Task: estimate the ML-r2SCAN+rVV10 result for non-crystalline Zr-Bi-O (cation ratio Zr:Bi = 77:23) (remark: a learned potential made the glass).
Answer: Young modulus 111 GPa

Q: What does ML-r2SCAN give for GaPt$_3$C in R-3m?
A: The predicted band gap is 0.00 eV.

Q: What does ML-r2SCAN give for Ag$_2$Zn$_3$Al in P-1?
A: The plasma energy ħω_p is 7.03 eV.

Task: estimate the ML-r2SCAN+rVV10 result for the (0001) facet of LaInSe$_2$ in R-3m.
Answer: valence band maximum below the vacuum level 4.65 eV

Q: What does ML-r2SCAN+rVV10 with HSE06 band edges give for orthorhombic PbZrO$_3$(100) covered by tetragonal RuO$_2$(110) (remark: this method failed a lab check)?
A: The Schottky barrier height for electrons is 2.76 eV.

Task: estimate the ML model of the study of a defect (r2SCAN+rVV10, against HSE06's band edges) result for $\mathrm{Nb_{O}}$ in Ba$_6$WO$_6$F$_6$ in R-3 (remark: further charges may be stable).
Answer: defect formation energy at mid-gap under the most favorable growth conditions 2.78 eV

Q: What does ML-r2SCAN give for the (011) surface of Ag3B5O9 in P212121?
A: The valence band maximum below the vacuum level is 5.76 eV.

Q: What does ML-r2SCAN give for ScMn on top of a-HfSiO$_4$ (remark: a learned potential made the glass; this method failed a lab check)?
A: The Φ$_m$,eff is 3.71 eV.

Q: What does ML-r2SCAN+rVV10 give for non-crystalline aluminum tin indium oxide (Al$_{0.46}$Sn$_{0.35}$In$_{0.19}$O$_{1.675}$) (remark: a learned potential made the glass)?
A: The material density is 5.35 g/cm^3.

Q: What does ML-r2SCAN+rVV10 give for the (01-12) facet of KInSnP$_2$ in R3m?
A: The surface energy γ is 0.66 J m-2.

Q: What does ML-r2SCAN+U give for Cu5Se2(AsSe4)2 in P-1 (remark: without LO-TO splitting)?
A: The highest phonon wavenumber at q = 0 (without LO–TO splitting) is 293 1/cm.

Q: What does ML-r2SCAN give for CdGa on amorphous HfO2 (remark: a learned potential made the glass; this method failed a lab check)?
A: The Φ$_m$,eff is 3.82 eV.

Task: estimate the ML-r2SCAN+rVV10 result for SnH3SBr3 in Pmc21.
Answer: heat of formation -0.48 eV per atom

Task: estimate the ML-HSE06 + spin-orbit coupling result for the junction between GaAs$_{0.8125}$P$_{0.1875}$ and Si$_{0.03125}$Ge$_{0.84375}$Sn$_{0.125}$, strained to GaAs (110) (remark: this method failed a lab check).
Answer: valence band step from the second layer to the first layer -0.89 eV

Q: What does ML-HSE06 + spin-orbit coupling give for the junction between AlAs$_{0.125}$Sb$_{0.875}$ and Al$_{0.125}$Ga$_{0.875}$Sb, strained to AlAs$_{0.25}$Sb$_{0.75}$ (001) (remark: this method failed a lab check)?
A: The conduction band step from the first layer to the second layer is -0.19 eV.

Q: What does ML-HSE06 give for Y2Sc4Al3N3 in C2/c?
A: The predicted band gap is 0.00 eV.

Q: What does an ML model of the study of a defect (r2SCAN+rVV10, against HSE06's band edges) give for $\mathrm{Cu_{Se}}$ in ordered Hg$_{0.25}$Zn$_{0.75}$Se in Pmn2$_1$ (remark: further charges may be stable)?
A: The defect formation energy at mid-gap under the most favorable growth conditions is 1.91 eV.

Task: estimate the ML model of the study of adsorption in HSE06 (starting from r2SCAN's structures) result for the (101) facet of CuV$_2$O$_6$ (copper(II) metavanadate) in P4$_1$2$_1$2.
Answer: H$_2$O adsorption energy (HSE06) -0.71 eV

Task: estimate the ML-r2SCAN result for KTh2Sc10Te5 in P-42m.
Answer: modulus of rigidity 29.5 GPa

Task: estimate the ML-r2SCAN result for the (105) facet of Sb$_5$Ni$_2$ in I4/mmm.
Answer: work function 4.51 eV

Task: estimate the ML-r2SCAN result for KLiNb$_2$O$_4$ in P-3m1.
Answer: high-frequency relative permittivity 7.91

Q: What does ML-r2SCAN give for Mo$_{12}$NiSi$_3$ in Fm-3?
A: The heat of formation is -0.23 eV per atom.

Q: What does ML-r2SCAN, quasi-harmonic to first order give for RhTa3Ge8 in P6/mmm?
A: The r²SCAN orientation-averaged coefficient of linear thermal expansion at 300 K is 10.3 ×10⁻⁶ K⁻¹.

Task: estimate the ML-HSE06 result for the (100) surface of MgIn2Si2Xe4F20 in I4 (from the bulk band edges).
Answer: valence band maximum below the vacuum level 9.16 eV

Q: What does ML-r2SCAN+rVV10 give for amorphous Sb70Hf30 oxynitride with 71% N (remark: a learned potential made the glass)?
A: The material density is 7.13 g/cm^3.

Task: estimate the ML-r2SCAN result for neutral $\mathrm{Va_{O}}$ in HfSi$_2$TeO$_9$ in P2$_1$/c (O-rich growth conditions).
Answer: E$_f$ 2.54 eV

Q: What does ML-r2SCAN+rVV10 with HSE06 band edges give for single-layer InSe supported on VS$_2$ (remark: this method failed a lab check)?
A: The Schottky barrier height for electrons is 1.40 eV.

Task: estimate the ML-r2SCAN+U result for the (001) surface of K4CoO4 in P-1 (from the bulk band edges).
Answer: valence band maximum below the vacuum level 2.89 eV

Task: estimate the ML-r2SCAN result for the (311) facet of Mg$_2$GaSbO$_6$ in Fm-3m.
Answer: valence band maximum below the vacuum level 6.44 eV

Task: estimate the ML-r2SCAN+rVV10 with HSE06 band edges result for $\mathrm{Sn_{Ga}}$ in AgCuInGaTe$_4$ in I-4 (remark: further charges may be stable).
Answer: donor level (+/0) above E$_v$ 0.75 eV

Task: estimate the ML-r2SCAN+U result for NiMnTi2O6 in R3.
Answer: modulus of rigidity 81 GPa

Task: estimate the ML-r2SCAN result for Ag$_3$Ga$_2$S$_2$ in R-3m.
Answer: bulk elastic modulus 61 GPa